Machine-learning estimates for real and hypothetical materials

Calculations on Sr5Al14Ni7O32 (I4mm) with ML-r2SCAN meta-GGA yield a bulk over shear modulus of 1.87.
Calculations on CaMnAs2 (Fmm2, no. 42) with ML-r2SCAN meta-GGA yield a bulk over shear modulus of 1.76.
Calculations on C11H14Ag2Br3NSe2 (P-1, no. 2) with ML-r2SCAN+rVV10 yield a bulk over shear modulus of 2.83.
With ML-r2SCAN meta-GGA, we obtain for Ba3Ir4Si4 (Immm, no. 71) a bulk over shear modulus of 2.21.
Calculations on MgNiRhZn (F-43m, no. 216) with ML-r2SCAN meta-GGA yield a bulk over shear modulus of 2.15.
With ML-r2SCAN meta-GGA, we obtain for CaCu (Pnma, no. 62) a bulk over shear modulus of 2.04.
With ML-r2SCAN+U, we obtain for Ni2V2O7 (I4_1/amd, no. 141) a bulk over shear modulus of 2.33.
Calculations on Ga4BiB3O12F4 (P-1, no. 2) with ML-r2SCAN+U yield a bulk over shear modulus of 2.01.
With ML-r2SCAN meta-GGA, we obtain for NdNiMg (P-62m, no. 189) a bulk over shear modulus of 2.73.
With ML-r2SCAN meta-GGA, we obtain for U2Pd2Cu (P4/mbm, no. 127) a bulk over shear modulus of 3.88.
Calculations on TaNbOs8 (C2, no. 5) with ML-r2SCAN meta-GGA yield a bulk over shear modulus of 1.88.
With ML-r2SCAN+rVV10, we obtain for Y8Te4IrPdS2 (P2/m) a bulk over shear modulus of 1.83.